Predictions of a model fitted to DFT for real and hypothetical materials

With ML-r2SCAN with hybrid band edges, we obtain for amorphous Hf0.9Ti0.1O2 on InSb (remark: a learned potential made the glass; this method failed a lab check) an electron barrier of 2.87 eV.
Calculations on the CdZnGeO4(100) surface [Pnma, orthorhombic] with ML-RPBE yield an adsorption energy of Cl by RPBE of 0.75 eV.
Calculations on WLaBa3N5 [P1, triclinic] with ML-r2SCAN meta-GGA yield a formation energy of -1.12 eV/atom.
With ML-r2SCAN meta-GGA, we obtain for non-crystalline Fe60Hf13B6P21 (at.%) (remark: a learned potential made the glass) a density of 8.39 g/cm³.
Calculations on GaBi [P2_1/m, monoclinic] with ML-r2SCAN meta-GGA yield a predicted band gap of 0.00 eV.
With ML-r2SCAN meta-GGA, we obtain for the Ir4Mg7Ca3(20-3) surface [C2/m, monoclinic] a work function of 3.32 eV.
Calculations on Ag3Cr3Se6S2 [P4_1, tetragonal] with ML-r2SCAN meta-GGA (remark: without LO-TO splitting) yield a highest zone-center phonon of 344 cm-1.
Calculations on C14H10O2 [P-1, triclinic] with ML-r2SCAN meta-GGA yield an electron effective mass of 4.1 m_e.
With ML-r2SCAN+rVV10, we obtain for bilayer AgS (remark: this method failed a lab check) a work of separation of 0.379 J/m².
With ML-r2SCAN meta-GGA, we obtain for a dilute Si solute in Au [Fm-3m] a heat of solution from its element of 0.98 eV.
With ML-r2SCAN+rVV10, we obtain for a Pd (111) coating on C49-structured ZrSi2 (001) (remark: this method failed a lab check) a work of separation of 4.44 J/m².
Calculations on neutral V_Bi in CoCaBi2 [Pnma, orthorhombic] (Bi-rich) with ML-r2SCAN meta-GGA yield a formation energy of 0.99 eV.
Calculations on the Al3CaSc2(01-15) surface [R-3m, rhombohedral] with ML-r2SCAN meta-GGA yield a surface energy of 1.21 J/m2.
Calculations on PrAs (praseodymium monoarsenide) [Cmcm, orthorhombic] with ML-r2SCAN meta-GGA yield a plasma frequency of 1.37 eV.
With ML-r2SCAN meta-GGA, we obtain for the AlCu3(0001) surface [P6_3/mmc, hexagonal] an adsorption energy of F by r2SCAN of -1.11 eV.
With ML-RPBE, we obtain for the Nd11Te8S8(001) surface [P-4, tetragonal] an adsorption energy of S by RPBE of -1.03 eV.